Q: What does ML-r²SCAN+rVV10 with HSE06 band edges give for P41212 SiO2(101) on P-4m2 Si3Ge(210) [diamond structure (310)]?
A: The band offset VBM(film) − VBM(substrate) is -4.2 eV.

Q: What does ML-r²SCAN+rVV10 with HSE06 band edges give for P4/nmm Ba2OTe(001) on P3221 SiO2(10-10)?
A: The band offset VBM(film) − VBM(substrate) is 3.5 eV.

Q: What does ML-r²SCAN+rVV10 with HSE06 band edges give for orthorhombic AlGaN2(010) [wurtzite (10-10)] with a cubic CaO(100) overlayer, coincidence cell 2?
A: The band offset VBM(film) − VBM(substrate) is -0.5 eV.

Q: What does ML-r²SCAN+rVV10 with HSE06 band edges give for Pnma SrIn2O4(100) on I4/mmm CaO2(001)?
A: The band offset VBM(film) − VBM(substrate) is -0.2 eV.

Q: What does ML-r²SCAN+rVV10 with HSE06 band edges give for tetragonal PtS(110) with a cubic CaO(100) overlayer?
A: The band offset VBM(film) − VBM(substrate) is -1.5 eV.

Task: estimate the ML-r²SCAN+rVV10 with HSE06 band edges result for R-3m NaTmS2(10-14) on P-43m Cu3TaTe4(110), fit 2 (remark: 4f levels left out).
Answer: band offset VBM(film) − VBM(substrate) -1.5 eV

Q: What does ML-r²SCAN+rVV10 with HSE06 band edges give for cubic SrTiO3(110) with a cubic Li3Sb(111) overlayer?
A: The band offset VBM(film) − VBM(substrate) is 3.3 eV.

Q: What does ML-r²SCAN+rVV10 with HSE06 band edges give for orthorhombic PbO(100) with a cubic LiCl(100) overlayer?
A: The band offset VBM(film) − VBM(substrate) is -2.3 eV.